Estimates from a network trained on simulations for known or invented materials (not first-principles results):

BaCuIn5 (space group P4/mmm) | ML-DFT (r2SCAN) | zero-point energy correction 16.5 meV per atom
ordered ZnTe$_{0.5}$S$_{0.5}$ (space group P$\bar{4}$m2, #115) | ML-r²SCAN+rVV10 | zero-point energy correction 30.6 meV per atom
MgSn$_2$GePtAu (space group P6$_3$mc, #186) | ML-DFT (r2SCAN) | zero-point energy correction 23.3 meV per atom
Ti$_3$Po$_4$Ge$_9$C$_2$O$_4$ (space group C2/m, #12) | ML-DFT (r2SCAN) | zero-point energy correction 47.3 meV per atom